Approximate values from a learned model for materials that may not exist (not first-principles results)

InAs–In₀.₂₅Al₀.₇₅As₀.₇₅Sb₀.₂₅ heterointerface on a (110) GaSb substrate by ML-HSE06 with spin–orbit coupling (remark: this method failed a lab check) -> conduction band offset (second layer relative to the first layer) 0.82 eV
Ca₂MnSbO₆ [#2], T = 300 K by ML-r²SCAN+U -> κ_lat without phonon-isotope scattering 5.6 W/m·K
MnI₂O₄(1 1 0) [#135], from the bulk band edges by ML-r²SCAN+U -> valence band maximum below the vacuum level 5.65 eV
GeO₂ (110) (rutile structure)/W (110) interface by ML-r²SCAN+rVV10 with HSE06 band edges -> Schottky barrier height for electrons 0.77 eV
amorphous Si₀.₆₃Al₀.₃₇O₁.₈₁₅ by ML-HSE (remark: a learned potential made the glass) -> estimated bandgap with tail states 5.86 eV
AgCr₂V₃O₁₂ [#2] by ML-r²SCAN+U -> modulus of rigidity 34.6 GPa
amorphous Al71Si23Sc6 oxide by an ML model of a learned potential -> mass density (ρ) 2.80 g/cm3
V₄Si₄O₁₃ [#2] by ML-r²SCAN+U, with HSE06's ε∞ -> static k value 9.0
Tl₂BeBr₄ [#11] by ML-r²SCAN+rVV10 -> effective mass of electrons 0.57 m0
VW2ReO12 [P-1], F on O's site by ML-HSE (remark: further charges may be stable) -> transition level ε(+/0) measured from the VBM 2.42 eV
Mg₂CdSeS₂ [#36] by ML-r²SCAN -> ΔE_f -1.32 eV per atom
Ag₂CdSnTe₄(0 0 1) [#121], from the bulk band edges by ML-r²SCAN+rVV10 -> valence band maximum below the vacuum level 4.90 eV
SbPO₃(0 1 0) [#14], from the bulk band edges by ML-HSE -> valence band maximum below the vacuum level 6.61 eV
calcium magnesium metasilicate [#15], Mn_{Mg} defect, growth conditions most conducive to defect formation by ML-r²SCAN with HSE06 band edges (remark: further charges may be stable) -> defect formation energy E^f for a mid-gap Fermi level -0.15 eV
B₄As₃P [#215], V_{B} defect, growth conditions most conducive to defect formation by ML-r²SCAN+rVV10 with HSE06 band edges (remark: further charges may be stable) -> defect formation energy E^f for a mid-gap Fermi level 3.04 eV
Zr₅C [#166] by ML-r²SCAN -> bulk resistivity at room temperature 79 uOhm cm
single-layer MoS₂ in contact with Cu (111) by ML-r²SCAN+rVV10 -> unrelaxed W_sep 1.00 J/m2
zinc thioaluminate [#6] by ML-r²SCAN (remark: without LO-TO splitting) -> ω_max(Γ) 511 1/cm
K₃Na₂AuP₂(0001) [#194], from the bulk band edges by ML-r²SCAN -> valence band maximum below the vacuum level 1.83 eV
trigonal CaCd₂As₂ (0001) on X₁-La₂SiO₅ (010) by ML-r²SCAN+rVV10 (remark: this method failed a lab check) -> separation work 0.72 J/m2
Zn₀.₉₃₇₅Mg₀.₀₆₂₅Te–AlSb heterointerface on a (001) InP substrate by ML-HSE06 with spin–orbit coupling (remark: this method failed a lab check) -> conduction band offset (second layer relative to the first layer) -0.43 eV
amorphous aluminum silicon oxynitride (Si/(Al+Si) = 0.19, N/(N+O) = 0.5) by ML-r²SCAN+rVV10 (remark: a learned potential made the glass) -> formation energy per atom -2.18 eV per atom
MgWO₄ (−111) (wolframite type)/Ir (001) interface by ML-r²SCAN+rVV10 with HSE06 band edges -> Schottky barrier height for electrons 1.35 eV
Mg₂NiNb₂O₈ [#15] by ML-HSE -> estimated VBM–CBM gap 4.54 eV
AgCu₂VSe₄ [#111], Seᵢ defect by ML-HSE (remark: further charges may be stable) -> transition level ε(0/-) measured from the VBM 1.26 eV
stillwellite-type barium borophosphate, Mg_{B} defect by ML-HSE (remark: further charges may be stable) -> transition level ε(+/0) measured from the VBM 0.25 eV
amorphous Si₀.₁₇Te₀.₆₉Se₀.₁₄ by ML-r²SCAN+D3 (remark: a learned potential made the glass) -> formation energy per atom -0.01 eV per atom
lithium sulphide [#167] by ML-r²SCAN -> estimated VBM–CBM gap 4.02 eV
AuOs electrode on amorphous Al₂O₃ by ML-r²SCAN (remark: a learned potential made the glass) -> rigid work of separation 0.56 J/m2
PbIn₇(1 1 0) [#215] by ML-r²SCAN -> E_vac − E_F 3.96 eV
Er₂Pt₂O₇ [#227] by ML-HSE (remark: 4f levels left out) -> estimated VBM–CBM gap 3.28 eV
Te₂S₄(1 0 0) [#2] by ML-r²SCAN+rVV10 -> surface energy 0.18 J/m2